# Approximate values from a learned model (not first-principles results)

Compound & Symmetry & Case & Functional & Remark & Result \\
\hline
GaAl7O12 & R-3 & Ag on Al's site, in the growth that favours it most & ML-r2SCAN with HSE06 band edges & further charges may be stable & formation energy with Fermi level in mid gap 3.29 eV \\
Li6Lu3Si3SbN10 & #12 & Lu self-interstitial (Lu_{i}), at the chemical potential limit most favorable to the defect & ML-r2SCAN+rVV10 with HSE06 band edges & further charges may be stable & formation energy with Fermi level in mid gap 5.69 eV \\
YCuSe2 & #12 & Br replacing Se (BrSe), at the chemical potential limit most favorable to the defect & ML-r2SCAN with HSE06 band edges & further charges may be stable & formation energy with Fermi level in mid gap 1.03 eV \\
AgAsO2 & #4 & interstitial Se (Se_{i}) & an ML model of the study of a defect (r2SCAN, against HSE06's band edges) & further charges may be stable & defect's formation energy in mid-gap, under the growth that favours it 2.20 eV \\
Nb3VHg2O12 & #10 & F replacing O (F_{O}), at the chemical potential limit most favorable to the defect & ML-r2SCAN with HSE06 band edges & further charges may be stable & formation energy with Fermi level in mid gap -0.57 eV \\
HfTi3O8 & #2 & Fe replacing Ti (FeTi), at the chemical potential limit most favorable to the defect & ML-r2SCAN with HSE06 band edges & further charges may be stable & formation energy with Fermi level in mid gap 0.82 eV \\
Cs2La2US6 & C2/m & La vacancy, in the growth that favours it most & ML-r2SCAN+rVV10 with HSE06 band edges & further charges may be stable & formation energy with Fermi level in mid gap 1.87 eV \\
CeHf3O8 & P-1 & Al on Hf's site, in the growth that favours it most & ML-r2SCAN with HSE06 band edges & further charges may be stable & formation energy with Fermi level in mid gap 1.71 eV \\
K2AgPS4 & #34 & S monovacancy (VS), at the chemical potential limit most favorable to the defect & ML-r2SCAN+rVV10 with HSE06 band edges & further charges may be stable & formation energy with Fermi level in mid gap 1.20 eV \\
SrTb2S4 & #62 & P replacing S (PS) & an ML model of the study of a defect (r2SCAN+rVV10, against HSE06's band edges) & further charges may be stable & defect's formation energy in mid-gap, under the growth that favours it 1.32 eV \\
CaSr3Ti4O12 & #123 & O self-interstitial (O_{i}) & an ML model of the study of a defect (r2SCAN, against HSE06's band edges) & further charges may be stable & defect's formation energy in mid-gap, under the growth that favours it 2.44 eV \\
Ge4TeSe3 & #160 & interstitial H (H_{i}), at the chemical potential limit most favorable to the defect & ML-r2SCAN+rVV10 with HSE06 band edges & further charges may be stable & formation energy with Fermi level in mid gap 1.46 eV \\